Estimates for ideal, clean interfaces

P31c Si3N4(10-10) on Cmce BaB2Se6(001)
functional: ML-r2SCAN+rVV10
separation work: 0.72 J/m2

orthorhombic platinum tetrafluoride (110)/hexagonal tungsten disulfide (0001)
functional: ML-r2SCAN+rVV10
separation work: 0.32 J/m2

iridium (111) coating on MoSi-terminated A15-type trimolybdenum silicide (001)
functional: ML-r2SCAN+rVV10
remark: this method has passed no lab check, and failed one on pairs that react
ideal work of separation (W_sep): 4.83 J/m2

cubic platinum (111)/cubic RuGe (100)
functional: ML-r2SCAN+rVV10
remark: this method failed a lab check: work of separation
separation work: 3.51 J/m2

Pnma GeS(100) on Pnma Sn2S3(001)
functional: ML-r2SCAN+rVV10
separation work: 0.29 J/m2

monoclinic germanium disulfide (001)/orthorhombic Ba2ZnSb2 (110)
functional: ML-r2SCAN+rVV10
separation work: 0.52 J/m2

Fd-3m TiW(100) [bcc (100)] on P4/mmm PdHg(111)
functional: ML-r2SCAN+rVV10
separation work: 3.69 J/m2

tetragonal NbGa3 (001)/orthorhombic distrontium silicide (001)
functional: ML-r2SCAN+rVV10
remark: this method failed a lab check: work of separation
separation work: 1.5 J/m2